Estimates for ideal, clean interfaces

[ML-estimated r²SCAN+rVV10] Fm-3m Co2MnGe(110) on Im-3m W(100): work of separation = 5.09 J/m²
[ML-estimated r²SCAN+rVV10] Be(0001) on an O-terminated PdCoO2(0001) substrate (remark: this method has passed no lab check, and failed one on pairs that react): work of separation = 3.67 J/m²
[ML-estimated r²SCAN+rVV10] hexagonal CdSe(11-20)/triclinic HfZrO4(001) [baddeleyite (001)]: work of separation = 0.83 J/m²
[ML-estimated r²SCAN+rVV10] Co2MnSn(111)/BaNiO3(10-10) (remark: this method failed a lab check: work of separation): work of separation = 2.14 J/m²
[ML-estimated r²SCAN+rVV10] Ti3InN(100)/PbCl2(100) (remark: this method failed a lab check: work of separation): work of separation = 1.46 J/m²
[ML-estimated r²SCAN+rVV10] Pm-3m YbPd(110) on P4132 Ta3Al2C(110): work of separation = 3.04 J/m²
[ML-estimated r²SCAN+rVV10] P-6m2 MoP(0001) on Fd-3m Si(111) (remark: this method failed a lab check: work of separation): work of separation = 4.31 J/m²
[ML-estimated r²SCAN+rVV10] R-3m PdCoO2(01-12) on Im-3m Na(111): work of separation = 1.59 J/m²
[ML-estimated r²SCAN+rVV10] TaN(10-10) (P-62m)/B6P(0001) (remark: this method failed a lab check: work of separation): work of separation = 5.15 J/m²
[ML-estimated r²SCAN+rVV10] K2Se(111)/BeO(0001)B: work of separation = 1.28 J/m²
[ML-estimated r²SCAN+rVV10] Rh(111) on Mo-ended Mo3Si(001) (A15 structure) (remark: this method has passed no lab check, and failed one on pairs that react): work of separation = 4.37 J/m²
[ML-estimated r²SCAN+rVV10] Pm-3m Pd3Sn(111) on Pm-3m ScAl3(110): work of separation = 2.99 J/m²
[ML-estimated r²SCAN+rVV10] Ag2ZnSnS4(103)/MgTiO3(01-12): work of separation = 0.83 J/m²
[ML-estimated r²SCAN+rVV10] Ti(10-11)/ScB12(110): work of separation = 5.72 J/m²
[ML-estimated r²SCAN+rVV10] TaAs2(20-1)/YOF(0001) (remark: this method failed a lab check: work of separation): work of separation = 0.33 J/m²
[ML-estimated r²SCAN+rVV10] Co2FeAl(111)/TbMg(111): work of separation = 3.27 J/m²
[ML-estimated r²SCAN+rVV10] Cmcm ZrSi2(001) on Fm-3m Rb2SnCl6(100) (remark: this method failed a lab check: work of separation): work of separation = 0.45 J/m²
[ML-estimated r²SCAN+rVV10] MnAs(10-10)/SrMnO3(100) (remark: this method failed a lab check: work of separation): work of separation = 1.5 J/m²
[ML-estimated r²SCAN+rVV10] Pt(001) on a CdF2(111) substrate (remark: this method failed a lab check: a work of adhesion's change between two substrates): work of separation = 0.73 J/m²
[ML-estimated r²SCAN+rVV10] P63/mmc La(0001) on Cmcm TaB(001): work of separation = 3.09 J/m²
[ML-estimated r²SCAN+rVV10] TiGa3(112)/Ru(10-11): work of separation = 4.74 J/m²
[ML-estimated r²SCAN+rVV10] Pnma SrRuO3(010) on P4/nmm HfSiS(001): work of separation = 0.74 J/m²
[ML-estimated r²SCAN+rVV10] Zr3AlN(021)/InP(110) (remark: this method failed a lab check: work of separation): work of separation = 2.52 J/m²
[ML-estimated r²SCAN+rVV10] Pm-3m FeNi3(111) on Im-3m Nb(110): work of separation = 4.74 J/m²